crystal & theory & remark & material density [g cm⁻³] \\
\hline
amorphous Nb51Zr49 oxide & ML-r2SCAN+rVV10 & a learned potential made the glass & 4.98 \\
amorphous Ba73N15La12 oxide & ML-r2SCAN+rVV10 & a learned potential made the glass & 5.54 \\
amorphous Sn27In12Ge61 (at.%) & ML-r2SCAN+rVV10 & a learned potential made the glass & 5.98 \\
amorphous Ni51Ir35Ta14 & ML-r2SCAN meta-GGA & a learned potential made the glass & 15.29 \\